Learned estimates of DFT results for known or invented materials (not calculations)

When Np9In10Bi2Se8O3 [P-4m2] is calculated with ML-r²SCAN+rVV10, the ε″ (interband, 1.25 eV) is 18.2.

We ran ML-r²SCAN+rVV10 on GaZnAl2Na3Te7 [#8] (evaluated at temperature T = 300 K) and found that its median v_g of heat-carrying phonons is 1.40 km s⁻¹.

We ran ML-DFT (r2SCAN) on the Ba-Zr-Mn compound BaZr3Mn2 [#123] and found that its minimum Drude plasma frequency over polarization directions is 1.62 eV.

When LaAu2GaSi (lanthanum gold gallium silicide) [#129] is calculated with ML-DFT (r2SCAN), the negative of the ratio of the real to the imaginary part of the permittivity at 633 nm is 0.01.